Rough figures, taken from calculations and perturbed at random

formula, symmetry, system, functional, remark, result
zinc-blende GaAs, F-43m, Cu atom occupying a Ga site beside Be in place of one Ga atom, approximate HSE06, -, binding energy (attraction positive) for Be_Ga(-1) + Cu_Ga(0) + h⁺ → Be_Ga–Cu_Ga(0) 0.06 eV
hexagonal La2O3, -, first-neighbour pair formed by a single O vacancy and the N_O substitutional defect, approximate HSE06, a level of N_O–v_O may be missing, transition level above valence band (0/-1) 4.26 eV
h-BN, P63/mmc, first-neighbour pair formed by a vacancy left by a missing N atom and one O atom in place of a host N atom, approximate HSE06, O_N–v_N(+1) has rearranged away from the named sites; O_N–v_N can rearrange into a lower defect, pair binding energy (O_N(+1) + v_N(0) → O_N–v_N(+1)) 0.4 eV
zinc-blende AlAs, -, nearest-neighbour configuration of the V_Al defect and the O_As substitutional defect, approximate HSE06, v_Al can rearrange into a lower defect, binding energy of the neutral pair 2.83 eV
zircon-type HfSiO4, -, one B atom in place of a host Si atom immediately neighbouring Ti occupying one Hf site, approximate HSE06, the host may rearrange around B_Si–Ti_Hf(+1), binding energy (positive if they attract) (B_Si(+1) + Ti_Hf(0) → B_Si–Ti_Hf(+1)) 0.41 eV
bixbyite In2O3, -, gallium at an indium site paired with an oxygen atom at an interstitial site, approximate HSE06, -, defect-pair binding energy for Ga_In(0) + O_i(0) → Ga_In–O_i(0) 0.29 eV
diamond, -, As-on-C substitution immediately neighbouring the V_C defect, approximate HSE06, -, pair binding energy at total charge +1 4.97 eV
4H-SiC, -, defect pair of a vanadium-for-silicon substitution and a hydrogen interstitial, approximate HSE, -, (0/+1) level relative to the valence band maximum 0.99 eV